Estimated by a model fitted to DFT

[surrogate r²SCAN+rVV10] orthorhombic Na3AgO2 (011) grown on tetragonal ZnGeAs2 (101): work of separation W_sep = 0.8 J/m^2
[surrogate r²SCAN+rVV10] R-3m Y2C(10-14) on Fm-3m Cu(100): work of separation W_sep = 2.4 J/m^2